{"formula": "BeHg₂Te₃", "sg": "Cmc2₁", "case": "Sb(Te)", "xc": "an ML model of the study of a defect (r2SCAN, against HSE06's band edges, with one trapped carrier's self-interaction removed)", "remark": "further charges may be stable", "defect formation energy (DFE) with E_F at the center of the band gap, under defect-favoring growth conditions [eV]": 0.47}
{"formula": "LiK₃Si₇Ge₂₀", "sg": "P6̄c2", "case": "Co(K), in the growth that favours it most", "xc": "ML-r2SCAN with HSE06 band edges", "remark": "further charges may be stable", "E_form (E_F at midgap) [eV]": 2.74}